Estimates, from a fitted model

For each compound: ML-estimated band gap [eV]; ML-estimated Debye temperature [K]; ML-estimated atomic volume Ω [Å³]; ML-estimated highest phonon frequency [cm⁻¹]
ZnSnCl6 = 4.02 180 26.0 332
AgBi2Se3I = 0.71 150 28.2 175
Sr2ErSbO6 = 4.09 460 13.91 754
TlH4Br4N = 3.08 130 21.4 2339
NSi5 = 0.87 590 16.75 701
Ge0.4Sn0.6S = 1.32 230 23.0 317
Li2NiGe3S8 = 2.20 290 20.5 478
Hg3AsS3.25Se0.75Br = 2.28 150 25.1 389